triclinic MgCrV(PO<sub>4</sub>)<sub>2</sub>F<sub>2</sub> (P-1), (010) slab by ML-r2SCAN+U -> γ<sub>surf</sub> 0.91 J/m2
ZnAlSbSe (R3m), (11-20) surface by ML-r²SCAN -> γ<sub>surf</sub> 0.47 J/m2
orthorhombic ZrVIr (Pnma), (111) slab by ML-r²SCAN -> γ<sub>surf</sub> 2.54 J/m2
Ir3Ga (Pmmn), (021) surface by ML-r²SCAN -> γ<sub>surf</sub> 1.95 J/m2
orthorhombic Mn<sub>2</sub>NiPd<sub>6</sub> (Fmmm), (101) slab by ML-r²SCAN -> γ<sub>surf</sub> 1.73 J/m2
YbAl8Pd3Au (I4/mmm), (101) surface by ML-r²SCAN -> γ<sub>surf</sub> 1.39 J/m2
monoclinic SrLaMgTaO<sub>6</sub> (Pc), (010) slab by ML-r²SCAN -> γ<sub>surf</sub> 1.37 J/m2
hexagonal Pd<sub>2</sub>BiTe (P-6m2), (0001) slab by ML-r2SCAN+rVV10 -> γ<sub>surf</sub> 0.87 J/m2